Values estimated by a neural network for real and hypothetical materials (not simulated directly).

CsWAsO6 (Ima2, #46) by ML-r2SCAN+U => modulus of elasticity in shear 77 GPa
Sr2YNbO6 (Pn-3, #201) by ML-DFT-r2SCAN => modulus of elasticity in shear 72 GPa
Cu2ZnAu (Pmm2, #25) by ML-DFT-r2SCAN => modulus of elasticity in shear 36.1 GPa
RhAu3Zn4 (P4/mmm) by ML-DFT-r2SCAN => modulus of elasticity in shear 34.9 GPa